Machine-learning estimates, not calculations

W₂B (101) grown on WS₂ (0001)
functional: ML-r2SCAN+rVV10
remark: this method failed a lab check: work of separation
ideal work of separation: 1.32 J m⁻²

TiN (001)/TiAl-terminated Ti₃AlC (111) stack
functional: ML-r2SCAN+rVV10
remark: this method has passed no lab check, and failed one on pairs that react
ideal work of separation: 2.69 J m⁻²

TlBiS₂ (101̄4) grown on CdZnTe₂ (100) [zincblende (110)]
functional: ML-r2SCAN+rVV10
ideal work of separation: 0.51 J m⁻²

SrGd₂O₄ (100) grown on Ba₃Nb₂O₈ (0001)
functional: ML-r2SCAN+rVV10
ideal work of separation: 0.83 J m⁻²

Os (101̄0) grown on CaBr₂ (110)
functional: ML-r2SCAN+rVV10
remark: this method failed a lab check: work of separation
ideal work of separation: 0.52 J m⁻²

BaAg₅ (112̄1) grown on Pt₃Si (111̄)
functional: ML-r2SCAN+rVV10
ideal work of separation: 2.41 J m⁻²

ZnGeN₂ (010) grown on ScAl₃N₄ (010) [wurtzite (11-20)]
functional: ML-r2SCAN+rVV10
ideal work of separation: 4.29 J m⁻²

NbB₂ (101̄1) grown on GaP (110)
functional: ML-r2SCAN+rVV10
remark: this method failed a lab check: work of separation
ideal work of separation: 1.45 J m⁻²

TiAl(101) on Ga2O3(010) (β-gallia structure)
functional: ML-r2SCAN+rVV10
remark: this method failed a lab check: a work of adhesion's change between two substrates
ideal work of separation: 3.07 J m⁻²

Pm-3m TlBr(100) on P41212 MgAs4(101)
functional: ML-r2SCAN+rVV10
ideal work of separation: 0.44 J m⁻²

GaS (0001) grown on BaF₂ (110)
functional: ML-r2SCAN+rVV10
ideal work of separation: 0.24 J m⁻²

NbP (001) grown on Mg₃Sb₂ (0001)
functional: ML-r2SCAN+rVV10
remark: this method failed a lab check: work of separation
ideal work of separation: 2.51 J m⁻²